Read every value below as a machine-learned estimate of what the stated method would give, not as a calculation or measurement. Some random noise has been added.

This section concerns Br on O's site next to interstitial Fe in bixbyite In2O3 (Ia-3), whose pairing energy for neutral pair from neutral constituents (positive if bound) in ML-predicted HSE06 is about -0.9 eV.
The pairing energy (positive means attraction) for neutral defects for a Cu–B defect pair (Cu_C–B_i) in cubic diamond (C), according to ML-predicted HSE06, is about 5.6 eV.
With exchange and correlation described by ML-predicted HSE06, the binding energy (positive if they attract) (between neutral defects) for the W_i–Ca_In pair in zinc-blende InP (F-43m) is about 2.0 eV.
We report the ML-predicted HSE06 complex binding energy (positive if bound) for neutral pair from neutral constituents for Br on P's site next to interstitial Co in zinc-blende GaP (F-43m) as about 0.40 eV.
Going by ML-predicted HSE06, the association energy (isolated defects minus complex) for neutral defects for F at the P position adjacent to a F interstitial defect in GaP should be 3.62 eV.
Note on C_S-As_S in 2H-tungsten disulphide (P63/mmc, no. 194): binding energy (positive if they attract) (between neutral defects) with ML-predicted HSE06 is 1.2 eV.
We consider the Feᵢ–Fᵢ pair in zincblende AsB, for which the ML-predicted HSE06 complex binding energy (neutral defects, positive if bound) is about 1.1 eV.
With exchange and correlation described by ML-predicted HSE06, the E_b for neutral pair from neutral constituents (positive if bound) for the Co–Cd complex (Co(Zn)–Cd(Zn)) in ZnSe is 1.0 eV.
Estimated binding energy E_b (positive means attraction) for neutral pair from neutral constituents for fluorine replacing sulfur paired with an interstitial fluorine atom in zinc-blende ZnS (ML-predicted HSE06): 4.3 eV.
ML-predicted HSE06 binding energy for neutral pair from neutral constituents (positive means attraction) for a pair made of Fe at the Zn position and a Pd interstitial in cubic ZnS: about 1.55 eV.
Turning to the Ag_i-Ta_i associate in monoclinic IGZO (#10, atomically ordered alloy), the ML-predicted HSE06 binding energy (positive if they attract) (between neutral defects) amounts to about 0.27 eV.
As for Ag on B's site next to Bi on N's site in BN (F-43m), the Eb for neutral defects (> 0 is attractive) with ML-predicted HSE06 comes out at 1.4 eV.
For a Sr dopant on a Zn site complexed with interstitial Mn in zinc telluride, the pair binding energy (neutral defects, positive if bound) expected from ML-predicted HSE06 is about 1.1 eV.
ML-predicted HSE06 E_b (energy cost of separating the pair) for neutral pair from neutral constituents for Co_i–Fe_i in hexagonal lanthanum(III) oxide (P-3m1): 1.66 eV.
The pair binding energy (neutral pair from neutral constituents, positive = bound) obtained with ML-predicted HSE06 for a pair made of an interstitial Nb atom and an interstitial Ru atom (Nb_i–Ru_i) in cubic CdTe is 3.0 eV.
For a defect pair in WS$_2$ monolayer with Bi on the S sublattice next to the Se-on-S substitution (remark: all defects neutral), the ML-predicted HSE06 pair binding energy is 0.04 eV.
Turning to H on O's site next to Re on Zr's site in monoclinic ZrO2 (P21/c), the ML-predicted HSE06 binding energy (positive if they attract) (between neutral defects) amounts to 0.4 eV.
The entry for substitutional C on the W site with Sb at a site normally held by Se as its nearest neighbour in WSe$_2$ monolayer records the ML-predicted HSE06 neutral complex binding energy as 1.37 eV.
